Calculated results with some random noise added

Crystal; Symmetry; System; Method; Remark; Result
monoclinic hafnium oxide; -; lutetium-tungsten pair (Lu_Hf–W_Hf); approximate HSE06 hybrid DFT; -; ε(+/0) − Ev 3.11 eV
wurtzite gallium nitride; -; zinc-vacancy pair (Zn_Ga–Va_Ga); approximate HSE06 hybrid DFT; "Zn_Ga–v_Ga(-4) may not be converged; Zn_Ga–v_Ga can rearrange into a lower defect"; E_bind for (Zn_Ga–Va_Ga) (q = -4) from Zn_Ga (q = -1) + Va_Ga (q = -3) (isolated defects minus complex) -1.16 eV
3C-silicon carbide; -; interstitial indium diffusion, charge state +3; approximate r2SCAN meta-GGA; -; Em (3D) 4.03 eV
β-gallium oxide; C2/m; tin-vacancy pair (Sn_Ga–Va_O); approximate HSE06 hybrid DFT; -; E_bind for Fermi energy at the conduction band edge (isolated defects minus complex) 0.65 eV
silicon-I; -; bismuth-bismuth pair (Bi_Si–Bi_Si); approximate HSE06 hybrid DFT; -; ε(+/0) − Ev 0.57 eV
HfZrO4; Pc; F on O's site next to N on O's site, an ordered alloy; approximate HSE06 hybrid DFT; -; E_bind for (F_O–N_O) (q = +2) from F_O (q = +1) + N_O (q = +1) (isolated defects minus complex) 0.21 eV
zinc-blende GaAs; F-43m; Cu on Ga's site next to Si on As's site; approximate HSE06 hybrid DFT; Cu_Ga–Si_As can rearrange into a lower defect; ε(2−/3−) − Ev 1.65 eV